Machine-learning estimates, not calculations

Calculations on P4/mmm K2PtCl4(001) on Fm-3m Cs2PtCl6(100) with ML-r2SCAN+rVV10 yield a work of separation W_sep of 0.53 J m-2.

Calculations on a SmRh(110) (Pm3̄m)/NaInSe₂(101̄4) (R3̄m) junction with ML-r2SCAN+rVV10 (remark: this method failed a lab check: work of separation) yield a work of separation W_sep of 1.45 J m-2.

With ML-r2SCAN+rVV10, we obtain for a Zr₂Ni(110) (I4/mcm)/RbNdSe₂(101̄4) (R3̄m) junction (remark: this method failed a lab check: work of separation) a work of separation W_sep of 1.53 J m-2.

With ML-r2SCAN+rVV10, we obtain for a ScGe(111) (Cmcm)/CdO(100) (Fm3̄m) junction (remark: this method failed a lab check: work of separation) a work of separation W_sep of 1.85 J m-2.

Calculations on a ZrGe(010) (Pnma)/HfB₂(101̄1) (P6/mmm) junction with ML-r2SCAN+rVV10 yield a work of separation W_sep of 3.08 J m-2.

Calculations on a NbPd₃(001) (I4/mmm)/TiB₂(101̄2) (P6/mmm) junction with ML-r2SCAN+rVV10 yield a work of separation W_sep of 4.45 J m-2.

Calculations on a Ta₂C(011̄1) (P3̄m1)/NbIr₃(110) (Pm3̄m) junction with ML-r2SCAN+rVV10 yield a work of separation W_sep of 5.55 J m-2.

With ML-r2SCAN+rVV10, we obtain for Os(0001)/SrO(110) (remark: this method failed a lab check: a work of adhesion's change between two substrates) a work of separation W_sep of 1.28 J m-2.